| crystal | symmetry | method | mean electron mass [electron masses] |
|---|---|---|---|
| Mg21Sc3Ta3CoO34 | I-4m2, #119 | ML-r2SCAN+U | 5 |
| NaRb2IrF6 | Fm-3m, #225 | ML-r²SCAN | 2.2 |
| Lu4N2S3 | C2/m, #12 | ML-r²SCAN | 0.8 |
| C32H36N2 | P-1, #2 | ML-r2SCAN+rVV10 | 5 |
| KPaAs2 | R-3m, #166 | ML-r2SCAN+rVV10 | 9 |
| BaHg2As2 | I41/amd, #141 | ML-r²SCAN | 0.3 |
| AcMnVO6 | P312, #149 | ML-r2SCAN+U | 3 |
| GeTeSF8 | Pc, #7 | ML-r2SCAN+rVV10 | 2.5 |
| ordered K0.125Rb0.125Na0.5Li0.25F | Cmcm, #63 | ML-r²SCAN | 0.6 |
| Rb4H3Cl | Cmmm, #65 | ML-r2SCAN+rVV10 | 0.7 |
| NaAl(SO4)2 (sodium aluminum sulfate) | P-3m1, #164 | ML-r²SCAN | 0.6 |
| ordered CsYSe1.5S0.5 | P3m1, #156 | ML-r2SCAN+rVV10 | 0.5 |
| Na2In2(HPO4)4·H2O | P-1, #2 | ML-r²SCAN | 0.5 |
| BaPuAlCuBr6F5 | P1, #1 | ML-r²SCAN | 17 |
| Zn35MnO36 | P3m1, #156 | ML-r²SCAN | 0.23 |
| BaLuAsO5 | P3121 | ML-r²SCAN | 0.5 |
| K3LiPt2O6 | C2/m | ML-r²SCAN | 2.5 |
| Ba2BiOsO6 | R-3, #148 | ML-r²SCAN | 1.2 |
| Cs4TaIn5P8 | I222, #23 | ML-r2SCAN+rVV10 | 1.0 |
| LiVSeS | P63mc, #186 | ML-r²SCAN | 2.4 |
| Ba10V6O25 | P-6 | ML-r2SCAN+rVV10 | 23 |
| Cs3CuCl5 | Ibam, #72 | ML-r2SCAN+rVV10 | 20 |
| NiP2O6 (nickel metaphosphate) | C2/c, #15 | ML-r2SCAN+U | 22 |
| RbLaS2 | R-3m, #166 | ML-r2SCAN+rVV10 | 0.7 |
| KAg2RhF6 | R-3, #148 | ML-r²SCAN | 0.8 |
| Mg2ZrF8 | I-42m, #121 | ML-r²SCAN | 12 |
| CPa2S6 | P21/c | ML-r²SCAN | 12 |
| (O2)BiF6 | P-1, #2 | ML-r2SCAN+rVV10 | 16 |
| MgBe7Te8 | F-43m | ML-r2SCAN+rVV10 | 0.4 |
| Cs6Li3In5GeCl24 | Fm-3m | ML-r2SCAN+rVV10 | 0.5 |
| ordered Sn0.5Ge0.5S | P21/m, #11 | ML-r2SCAN+rVV10 | 0.3 |
| Na6MnSe4 | P63mc | ML-r2SCAN+rVV10 | 0.3 |